Machine-learning estimates, not calculations

{"formula": "MgO", "sg": "Fm-3m", "case": "complex of a Sc atom occupying a Mg site and Y at a Mg site", "xc": "surrogate HSE06", "association energy for Sc_Mg(0) + Y_Mg(0) + e⁻ → Sc_Mg–Y_Mg(-1) [eV]": 0.72}
{"formula": "h-BN", "sg": "P63/mmc", "case": "nearest-neighbour configuration of one O atom in place of a host N atom and substitutional Al on the B site", "xc": "surrogate HSE06", "binding energy of the neutral pair [eV]": 2.38}
{"formula": "monoclinic HfO2", "sg": "P21/c", "case": "complex of Zr substituting for Hf and a Co atom at an interstitial site", "xc": "ML-predicted HSE06", "energy gain upon Zr_Hf(0) + Co_i(+1) → Zr_Hf–Co_i(+1) [eV]": 0.03}
{"formula": "β-Ga2O3", "sg": "C2/m", "case": "nearest-neighbor pair of an extra, interstitial H atom and W substituting for Ga", "xc": "ML-estimated HSE06", "binding energy (attraction positive) for W_Ga(+1) + H_i(+1) → W_Ga–H_i(+2) [eV]": -0.31}
{"formula": "4H-SiC", "sg": "P63mc", "case": "S_C-Sb_C pair", "xc": "estimated HSE06", "binding energy, neutral complex from neutral partners [eV]": 0.07}
{"formula": "wurtzite GaN", "case": "first-neighbour pair formed by interstitial Be and the N_i defect", "xc": "estimated HSE06", "E_B (neutral) [eV]": 3.25}
{"formula": "zinc-blende InP", "sg": "F-43m", "case": "F on P's site next to a vacancy of In", "xc": "estimated HSE06", "binding energy (positive if they attract) (F_P(+1) + v_In(-2) → F_P–v_In(-1)) [eV]": 2.87}
{"formula": "crystalline InGaZnO4, with Ga and Zn ordered in rows", "case": "complex of Ta on the Zn sublattice and Cd substituting for Ga at nearest-neighbour separation", "xc": "estimated HSE06", "energy lowering upon pairing, Cd_Ga(-1) + Ta_Zn(+3) → Cd_Ga–Ta_Zn(+2) [eV]": 1.11}
{"formula": "silicon", "case": "Ni atom at an interstitial site beside a C interstitial", "xc": "estimated HSE06", "binding energy (positive if they attract) (Fermi level at mid-gap) [eV]": 0.88}
{"formula": "α-Al2O3", "sg": "R-3c", "case": "complex of P at a site normally held by O and a single Se atom replacing O at nearest-neighbour separation", "xc": "ML-estimated HSE06", "binding energy (Fermi level at the conduction band's bottom) [eV]": 0.42}
{"formula": "Hf0.5Zr0.5O2 in hafnia's polar orthorhombic form, with Hf and Zr in alternate (001) planes", "case": "single Y atom replacing Hf in the first coordination shell of the Ta-on-Zr substitution", "xc": "estimated HSE06", "binding energy at E_F = the host's own trapped hole's level [eV]": -0.03}
{"formula": "zinc-blende SiGe", "sg": "F-43m", "case": "As_Ge-C_i pair, an ordered alloy", "xc": "ML-HSE06", "binding energy associated with As_Ge(+1) + C_i(-1) → As_Ge–C_i(0) [eV]": 0.67}
{"formula": "wurtzite AlN", "case": "1NN complex of the Mn_Al substitutional defect with As at a site normally held by N", "xc": "ML-estimated HSE06", "equilibrium binding energy at the conduction band's bottom [eV]": 0.32}
{"formula": "bixbyite In2O3", "case": "Br in place of one O atom paired with an O vacancy", "xc": "ML-predicted HSE06", "binding energy with pair and constituents neutral [eV]": 0.2}
{"formula": "zinc-blende ZnSe", "sg": "F-43m", "case": "Ti substituting for Zn and the Se_i defect on neighbouring sites", "xc": "estimated HSE06", "energy lowering upon pairing, Ti_Zn(0) + Se_i(0) → Ti_Zn–Se_i(0) [eV]": 0.74}
{"formula": "cubic diamond (C)", "case": "bismuth replacing a carbon atom paired with a carbon interstitial", "xc": "ML-estimated HSE06", "charge-conserving binding energy for Bi_C(-1) + C_i(0) → Bi_C–C_i(-1) [eV]": 3.89}